Properties predicted by machine learning for possibly hypothetical materials (not calculations).

formula; symmetry; system; method; remark; result
monoclinic Ti5TaN6; C2/m; -; ML-r2SCAN; -; formation energy -1.8 eV/atom
cubic YP2; Fd-3m; (111) slab; ML-PBEsol; -; work function 4.1 eV
thallium(0001)/Zr-terminated calcium zirconate (010) (orthorhombic perovskite type) interface; -; -; ML-r2SCAN+rVV10; this method failed a lab check; work of separation 0.6 J/m²
triclinic Cd2Ta2O7; P-1; -; ML-r2SCAN; -; electron effective mass 0.5 m_e
In3Ga5S12; Ia-3d; -; ML-r2SCANh; without LO-TO splitting; highest zone-center phonon 411 cm-1
Ta2O5-La2O3 glass (32 mol% La2O3, balance Ta2O5); -; -; ML-HSE06; a learned potential made the glass; estimated gap with tail states 4.9 eV
triclinic C24H14F12Tl4O8Y2; P-1; -; ML-HSE06; -; estimated band gap 4.6 eV
titanium monotelluride/SiGe(001) interface; -; -; ML-r2SCAN; -; interface energy 0.6 J/m²
PdCu3/gallium phosphide (001) interface; -; -; ML-r2SCAN with HSE06 band edges; this method failed a lab check; electron barrier 1.3 eV
rhombohedral IrIn5S8; R-3m; (10-11) slab; ML-r2SCAN; -; surface energy 0.3 J/m2
monoclinic Be4Al7CrO16; Pm; -; ML-r2SCAN+U; -; shear modulus 160 GPa
Ca3La9Al12RuN3; C2/m; -; ML-r2SCAN; -; formation energy -0.7 eV/atom